Estimates for ideal, clean interfaces

## InTaO$_4$(−111) (wolframite structure) covered by La(111)
ML-r²SCAN+rVV10 results
remark: this method failed a lab check: a work of adhesion's change between two substrates
interfacial work of separation: 2.91 J m-2

## P4/mbm YB4(001) on P4/mmm CoPt(001)
ML-r²SCAN+rVV10 results
interfacial work of separation: 5.16 J m-2

## P42/mnm V8N(100) on R-3m CuInO2(11-20)
ML-r²SCAN+rVV10 results
remark: this method failed a lab check: work of separation
interfacial work of separation: 3.71 J m-2

## R-3m RbTbSe2(0001) on P-3m1 CaMg2Sb2(0001)
ML-r²SCAN+rVV10 results
interfacial work of separation: 0.25 J m-2

## γ-Ni(111) on a tetragonal VNi$_3$(001) substrate
ML-r²SCAN+rVV10 results
interfacial work of separation: 5.37 J m-2

## tetragonal Na$_2$HgO$_2$(001) on an orthorhombic CaSO$_4$(010) substrate
ML-r²SCAN+rVV10 results
interfacial work of separation: 0.37 J m-2

## CrB-type NiB(110) on an A15 Cr$_3$Si(100) substrate
ML-r²SCAN+rVV10 results
interfacial work of separation: 4.39 J m-2

## hexagonal TaS$_2$(0001) on a rhombohedral KYS$_2$(10-14) substrate
ML-r²SCAN+rVV10 results
remark: this method failed a lab check: work of separation
interfacial work of separation: 0.47 J m-2

## hexagonal Zr$_5$Ge$_3$(10-10) on an orthorhombic LaGaO$_3$(100) substrate
ML-r²SCAN+rVV10 results
remark: this method failed a lab check: work of separation
interfacial work of separation: 3.08 J m-2

## P63cm GdInO3(10-10) on F-43m ZnTe(100)
ML-r²SCAN+rVV10 results
interfacial work of separation: 1.07 J m-2

## Im-3m Cr(100) on Imma BaAg2(011)
ML-r²SCAN+rVV10 results
interfacial work of separation: 1.46 J m-2

## cubic YPd$_3$(100) on an orthorhombic Ag$_2$SO$_4$(001) substrate
ML-r²SCAN+rVV10 results
remark: this method failed a lab check: work of separation
interfacial work of separation: 2.2 J m-2

## P6322 Ni3N(11-21) on P63/mmc Hf(10-11)
ML-r²SCAN+rVV10 results
interfacial work of separation: 5.94 J m-2

## tetragonal TaP(001) on a cubic AgBr(100) substrate
ML-r²SCAN+rVV10 results
remark: this method failed a lab check: work of separation
interfacial work of separation: 2.28 J m-2

## MgWO$_4$(010) (wolframite structure) covered by K(110)
ML-r²SCAN+rVV10 results
remark: this method failed a lab check: a work of adhesion's change between two substrates
interfacial work of separation: 0.56 J m-2

## B1 LaBi(100) on a hexagonal ZnO(10-10) substrate
ML-r²SCAN+rVV10 results
remark: this method failed a lab check: work of separation
interfacial work of separation: 1.2 J m-2

## P63/mmc Tm(0001) on P42/mnm CrO2(100)
ML-r²SCAN+rVV10 results
interfacial work of separation: 5.15 J m-2

## rhombohedral Bi(01-12) on a rhombohedral NaHF$_2$(11-20) substrate
ML-r²SCAN+rVV10 results
remark: this method failed a lab check: work of separation
interfacial work of separation: 0.2 J m-2

## hexagonal ZrNi$_3$(10-10) on a tetragonal Ba$_2$ZnN$_2$(001) substrate
ML-r²SCAN+rVV10 results
remark: this method failed a lab check: work of separation
interfacial work of separation: 2.43 J m-2

## Fm-3m VH2(110) on Pnma ThS2(100)
ML-r²SCAN+rVV10 results
remark: this method failed a lab check: work of separation
interfacial work of separation: 1.2 J m-2

## orthorhombic ZnSiN$_2$(010) on a trigonal BaSb$_2$O$_6$(10-11) substrate
ML-r²SCAN+rVV10 results
interfacial work of separation: 1.93 J m-2

## BaWO$_4$(001) (scheelite structure) covered by La(001)
ML-r²SCAN+rVV10 results
remark: this method failed a lab check: a work of adhesion's change between two substrates
interfacial work of separation: 0.86 J m-2

## Fm-3m YP(100) on R-3m SmSI(0001)
ML-r²SCAN+rVV10 results
remark: this method failed a lab check: work of separation
interfacial work of separation: 0.38 J m-2

## P-3m1 SnS2(0001) on Fm-3m Mg2Ge(110)
ML-r²SCAN+rVV10 results
interfacial work of separation: 0.76 J m-2